Estimates, from a fitted model

# ML-estimated band gap [eV]; ML-estimated Debye characteristic temperature [kelvin]; ML-estimated fusion temperature [kelvins]; ML-estimated Young's modulus [GPa]
KNa2As 1.02 270 953 34.4
Sr3AsN 1.21 310 1689 94
Rb1.6Cs0.4PtSe2 1.67 160 1064 35.3
In0.74Al0.26N 1.84 460 1838 180
ONi(CN)4 4.11 260 630 22.8
LiH3(SO3)2 6.83 340 443 30.2
CsCu6BiP2S9 1.77 260 1025 59
K3GaSe4 2.23 170 978 20.9
Dy2Se3 1.82 230 1923 83
ScSb2NO5 3.22 310 1169 67
Ga0.56B0.44Se 2.31 230 961 50.0
TlF0.75Br0.25 3.20 120 645 22.9
Zn0.66Ni0.34O 3.44 500 1878 181
Ca2PbS4 1.97 250 1322 58
Ge0.6TePb0.4 0.47 170 823 39.2
KCeGeS4 2.57 230 1360 38.4
DyTe2ClO4 3.40 250 1177 63
Al1.62Y0.38Te3 1.66 190 1225 37.1
CoO6 2.10 280 380 32.4
ReNiH9 3.71 320 468 46.2
Fe0.17ZrS0.2Se1.8 0.41 240 1566 70
Cs0.2Rb0.8Cl (Fm-3m, cubic) 8.06 160 942 19.5
SrLi1.8Ta2H0.2O7 3.91 460 1729 184
In6SnTe10Pt3S6 0.94 180 1061 43.6